| Formula | Symmetry | Case | Theory | Remark | Result |
|---|---|---|---|---|---|
| Cs2CrO4 | Pnma | (100) surface, from the bulk band edges | ML-DFT-HSE06 | - | ionization potential (IP) 6.77 eV |
| cubic Be13Np | Fm-3c, no. 226 | (111) slab | ML-DFT-r2SCAN | - | workfunction 4.04 eV |
| triclinic TaSmCa2O6 | P1, no. 1 | - | ML-HSEsol | 4f levels left out | predicted band gap 5.77 eV |
| Yb2Sb2S3O15 | R-3m | - | ML-DD-RSH-CAM with spin-orbit coupling | - | predicted band gap 5.23 eV |
| CaNb2O6 | C2/m | - | ML-r²SCAN+U | - | hole effective mass 2.61 m0 |
| PdSi on c-BN(110) | - | - | ML-DFT-r2SCAN | - | areal energy density of the interface 3.60 J/m^2 |
| amorphous P29Al28Zr22Ta21 oxynitride with 45% N | - | - | ML-r²SCAN+rVV10 | a learned potential made the glass | gravimetric density 5.14 g/cc |
| monoclinic Zr3OCl | C2/m, no. 12 | - | ML-DFT-r2SCAN | - | intraband plasma energy at the r2SCAN level 2.06 eV |
| AuIn2(111)/1L BiOCl contact | - | - | ML-r²SCAN+rVV10 | - | Wad (unrelaxed) 0.27 J/m^2 |
| cubic BiSnAg4 | F-43m, no. 216 | - | ML-DFT-r2SCAN | - | formation enthalpy 0.13 eV per atom |
| tetragonal W8AgCa7O32 | P-4, no. 81 | - | ML-r²SCAN+U | without LO-TO splitting | ω_max(Γ) 943 cm^-1 |
| monoclinic NiCdZrO4 | C2/m, no. 12 | - | ML-r²SCANh | without LO-TO splitting | ω_max(Γ) 680 cm^-1 |
| β-(Al0.625Ga0.375)2O3/β-Al0.5In0.25Ga1.25O3 on a (−201) β-Ga2O3 substrate | - | - | an ML model of a dielectric-dependent hybrid+SOC | this method failed a lab check | Ec(second layer) - Ec(first layer) -0.75 eV |
| orthorhombic C6H4O4S | Pbcn, no. 60 | - | ML-DFT-HSE06 | - | predicted band gap 4.34 eV |
| MgGe2WSe3O3 | P-1 | Mg and W on each other's sites, charge: 0 | ML-r²SCAN+U | - | close anti-site pair energy 2.16 eV |
| Nb3Ga2 on SiGe(001) | - | - | ML-r²SCAN with HSE06 band edges | this method failed a lab check | electron barrier height 0.53 eV |